Learned estimates of DFT results for possibly hypothetical materials (not simulated directly).

ML-r2SCAN gives Li-doped Ti at 700 K a ΔG_seg at grain boundaries of -0.16 eV.

ML-r2SCAN predicts that I-doped Pt at 550 K has a ΔG_seg at grain boundaries of -1.04 eV.

ML-r2SCAN predicts that Tc-doped Mo at 550 K has a ΔG_seg at grain boundaries of -0.39 eV.

ML-r2SCAN gives Sn-doped Al at 500 K a ΔG_seg at grain boundaries of -0.67 eV.

ML-r2SCAN gives S in W at 700 K a ΔG_seg at grain boundaries of -2.91 eV.

ML-r2SCAN predicts that S-doped Pd at 450 K has a ΔG_seg at grain boundaries of -1.14 eV.

ML-r2SCAN predicts that Li-doped Ru at 500 K has a ΔG_seg at grain boundaries of -0.51 eV.

ML-r2SCAN gives Mg-doped Pt at 900 K a ΔG_seg at grain boundaries of 0.06 eV.

ML-r2SCAN predicts that W-doped Al at 400 K has a ΔG_seg at grain boundaries of -0.37 eV.

ML-r2SCAN gives Pt-doped Al at 750 K a ΔG_seg at grain boundaries of -0.56 eV.

ML-r2SCAN gives Be-doped Pd at 650 K a ΔG_seg at grain boundaries of -0.53 eV.

ML-r2SCAN predicts that Sr-doped Pt at 600 K has a ΔG_seg at grain boundaries of -1.50 eV.

ML-r2SCAN gives Hf-doped Cu at 500 K a ΔG_seg at grain boundaries of -0.86 eV.

ML-r2SCAN predicts that Cl in Al at 400 K has a ΔG_seg at grain boundaries of -1.40 eV.

ML-r2SCAN gives Se-doped Ag at 900 K a ΔG_seg at grain boundaries of -0.30 eV.

ML-r2SCAN gives Sb-doped Mo at 450 K a ΔG_seg at grain boundaries of -1.17 eV.

ML-r2SCAN predicts that Mg-doped Cu at 600 K has a ΔG_seg at grain boundaries of -0.46 eV.

ML-r2SCAN gives Se-doped Ag at 750 K a ΔG_seg at grain boundaries of -0.31 eV.

ML-r2SCAN predicts that Mo-doped Ni at 600 K has a ΔG_seg at grain boundaries of -0.28 eV.

ML-r2SCAN gives Pd-doped Ir at 850 K a ΔG_seg at grain boundaries of -0.33 eV.

ML-r2SCAN gives Ti-doped Cu at 450 K a ΔG_seg at grain boundaries of -0.46 eV.

ML-r2SCAN predicts that Sb-doped Cu at 550 K has a ΔG_seg at grain boundaries of -0.73 eV.

ML-r2SCAN gives Tc in Ti at 550 K a ΔG_seg at grain boundaries of -0.44 eV.

ML-r2SCAN predicts that P-doped Cu at 900 K has a ΔG_seg at grain boundaries of -0.83 eV.

ML-r2SCAN predicts that Be-doped Cu at 900 K has a ΔG_seg at grain boundaries of -0.39 eV.

ML-r2SCAN predicts that Li in Ru at 750 K has a ΔG_seg at grain boundaries of -0.50 eV.

ML-r2SCAN predicts that Mg-doped Ni at 400 K has a ΔG_seg at grain boundaries of -0.61 eV.

ML-r2SCAN predicts that I-doped Ni at 750 K has a ΔG_seg at grain boundaries of -1.31 eV.

ML-r2SCAN predicts that Zn-doped Al at 750 K has a ΔG_seg at grain boundaries of -0.16 eV.

ML-r2SCAN gives Ga in Cu at 650 K a ΔG_seg at grain boundaries of -0.23 eV.

ML-r2SCAN gives W in Al at 750 K a ΔG_seg at grain boundaries of -0.35 eV.

ML-r2SCAN gives In in Ta at 550 K a ΔG_seg at grain boundaries of -0.36 eV.